{"formula": "triclinic C16H12BaO12 (102) surface", "sg": "P-1", "case": "from the bulk band edges", "xc": "ML-r²SCAN+rVV10", "electron affinity [eV]": 2.84}
{"formula": "NaO2", "sg": "Pnnm", "xc": "ML-r²SCAN and HSE06", "total infrared intensity [km/mol]": 342}
{"formula": "orthorhombic SnRhSc", "sg": "Pnma", "xc": "ML-r2SCAN", "daylight through a 10 nm film [%]": 26.7}
{"formula": "cubic Ir8Mo", "sg": "Im-3m", "xc": "ML-r2SCAN", "log moment slope with log volume": 7.66}
{"formula": "rhombohedral V3Nb3Si2", "sg": "R32", "xc": "ML-r2SCAN", "elastic constant (C33) [GPa]": 295}
{"formula": "tetragonal Ga15Mg14SbSe14S22", "sg": "I4/m", "xc": "ML-r²SCAN+rVV10", "vibrational free energy (50 K) [meV/atom]": 37.8}
{"formula": "tetragonal Al2Fe4Dy", "sg": "P4_2/mnm", "xc": "ML-r2SCAN", "universal anisotropy index": 2.73}
{"formula": "Re(0001) [P6_3/mmc]/AgAuF4(112) [I4/mcm]", "xc": "ML-r²SCAN+rVV10 with HSE06 band edges", "remark": "this method failed a lab check", "hole barrier [eV]": 1.39}
{"formula": "K2Li2PdO4", "sg": "C2/m", "case": "at 300 K", "xc": "ML-r2SCAN", "tunnelling percent of conductivity": 5.0}
{"formula": "orthorhombic Mo14FeTa", "sg": "Cmmm", "xc": "ML-r2SCAN", "highest plasma frequency [eV]": 5.94}
{"formula": "trigonal Cd2BeO3", "sg": "P-3m1", "xc": "ML-r2SCAN", "hole mass (along c) [m_e]": 2.47}
{"formula": "tetragonal GaIn4Zn3Sr2", "sg": "P-4m2", "xc": "ML-r2SCAN", "interband ε2 (1.25 eV)": 18.6}